monolayer PtSe2 on WSi2(110) was studied in ML-r²SCAN+rVV10, where its energy per unit area to separate the interface into unrelaxed slabs equals 1.24 J/m².